Properties predicted by machine learning.

trigonal Ni2In3 (0001) contact to cubic CaO (100) | ML-r2SCAN+rVV10 with HSE06 band edges (remark: this method failed a lab check) | E_c − E_F at the interface 2.2 eV
zinc metatitanate (ZnTiO3) (space group R3c, no. 161), Sr_Zn defect | ML-HSE (remark: further charges may be stable) | E(0/1+) - E_VBM 0.7 eV
Ba2Bi2Cu2O11Ti2 (space group P4/mmm, no. 123) | ML-r²SCAN | hole effective mass m_p* 0.8 m0
hcp Er (0001) contact to tetragonal MgH2 (101) | ML-r2SCAN+rVV10 with HSE06 band edges (remark: this method failed a lab check; 4f levels left out) | E_c − E_F at the interface 1.2 eV
MoO6SbSr (space group P-31c, no. 163) | ML-r2SCAN+U | electron effective mass 6 m0
rhombohedral Ni3Se2 (01-12)/tetragonal InGaSb2 (001) [zincblende (100)] | ML-r2SCAN+rVV10 (remark: this method failed a lab check) | work of interfacial separation 0.9 J m⁻²
Ag3F6Mn (space group P21/c, no. 14), (100) surface plane | ML-r²SCAN | E_vac − E_VBM 6.2 eV
AuBeCuNi (space group P-6m2, no. 187), (0001) surface plane | ML-r²SCAN | γ_surf 1.4 J m⁻²
Ga2O12Rb3Ta3 (space group P-1, no. 2) | ML-r²SCAN | hole effective mass m_p* 13 m0
Cu5Ge2S7 (space group C2, no. 5), (101) surface plane | ML-r²SCAN | γ_surf 0.5 J m⁻²
a-Ti0.5Zr0.5O1.71As0.19 deposited on 4H-SiC | ML-r2SCAN with hybrid band edges (remark: a learned potential made the glass; this method failed a lab check) | electron barrier height -0.3 eV
F7Fe2Na2 (space group Imma, no. 74), (110) surface plane, from the bulk band edges | ML-HSE | E_vac − E_VBM 5.9 eV
LiNa2SbSe4 (space group I-42m, no. 121) | ML-r2SCAN+rVV10 | hole effective mass m_p* 1.2 m0
Cs2F5HfORb (space group I4mm, no. 107) | ML-r²SCAN | electron effective mass 0.5 m0
NiP2SrTi (space group I-4m2, no. 119) | ML-r²SCAN (remark: without LO-TO splitting) | ω_max(Γ) 394 1/cm
Bi2O5PdTl2 (space group P-1, no. 2) | ML-r2SCAN+rVV10 | predicted bandgap energy 1.2 eV